Approximate values from a learned model for real and hypothetical materials (not simulated directly).

Compound; Space group; Theory; Result
orthorhombic Ba2CaLa6O12; Pnma, no. 62; ML-r2SCAN; total (electronic + ionic) dielectric constant 30.5
monoclinic RbTiPo2; C2/c, no. 15; ML-r2SCAN+rVV10; formation energy -0.80 eV atom⁻¹